Rough figures, taken from calculations and perturbed at random.

Property: E_bind ((Al_Ga–Nᵢ)⁺² formed from Al_Ga⁰ + Nᵢ⁺², positive means attraction); system: a nearest-neighbor Nᵢ–Al_Ga pair in wurtzite GaN; approximate HSE06 hybrid DFT value: about 0.05 eV.
The entry for a nearest-neighbor Ta_Hf–C_O pair in m-HfO₂ records the approximate HSE06 hybrid DFT E_bind ((C_O–Ta_Hf)⁻² formed from C_O⁻² + Ta_Hf⁰, positive means attraction) as 0.38 eV.
For the trap depth E_c − E_t (0/-1) for a nearest-neighbor In_Ga–C_N pair in wurtzite GaN (P6₃mc), the approximate HSE06 hybrid DFT value is 2.07 eV.
The approximate r2SCAN meta-GGA value of the impurity energy in bulk germanium relative to bulk silicon for Be in place of Ge or Si at the interface of Ge on Si(111) (1.95×10¹⁴ per cm²) is about -1.26 eV.
For a (10-15) grain boundary in Ru with C in hole 3 and O for its tight atom, the grain boundary segregation energy per defect expected from approximate r2SCAN (Ansatz, on a learned potential's structure, mesh ang: 32) is -1.34 eV.
Within the approximate HSE06 hybrid DFT approximation, the E_bind (neutral pair from neutral constituents, positive means attraction) for a nearest-neighbor Ti_Zr–Sr_Zr pair in monoclinic ZrO₂ (P2₁/c) (remark: the host may rearrange around Sr_Zr–Ti_Zr(0); the host may rearrange around Sr_Zr(0)) takes the value about 0.4 eV.
The approximate HSE06 + spin-orbit coupling data give the VBO (Si₀.₆₈₇₅Ge₀.₂₈₁₂₅Sn₀.₀₃₁₂₅ relative to Ge) for the Si₀.₆₈₇₅Ge₀.₂₈₁₂₅Sn₀.₀₃₁₂₅/Ge interface on Ge(001) as -0.3 eV.
The approximate r2SCAN meta-GGA prediction for the 3D migration barrier of vacancy-mediated zinc diffusion on the cadmium sublattice in zincblende CdTe (doubly negative) is about 2.0 eV.
[approximate r2SCAN meta-GGA] The relative energy of the most stable configuration found at 3.73 Å separation (q = -1, closest pair set to zero) for As on N's site next to Zn on Ga's site in wurtzite GaN (P63mc) (remark: As_N–Zn_Ga can rearrange into a lower defect) is about 0.21 eV.
For Cl_i at the Al₀.₅Ga₀.₅As/GaAs(001) heterointerface (1.56×10¹⁴ per cm²), approximate r2SCAN meta-GGA gives the change in the band discontinuities ΔE_v and ΔE_c (Al₀.₅Ga₀.₅As minus GaAs) as 0.05 eV.
The table lists the approximate HSE06 hybrid DFT trap level E_t − E_v (+1/0) for a nearest-neighbor V_In–W_In pair in monoclinic Ga1 In1 O4 Zn1 (P2/m, an ordered alloy) as about 0.9 eV.
The value we adopt for the approximate HSE06 hybrid DFT metastable trap depth E_c − E_t (+2/+1) of a nearest-neighbor V_Zn–V_S pair in zincblende ZnS (F4̄3m) (remark: the host may rearrange around v_S–v_Zn(+2)) is 3.19 eV.
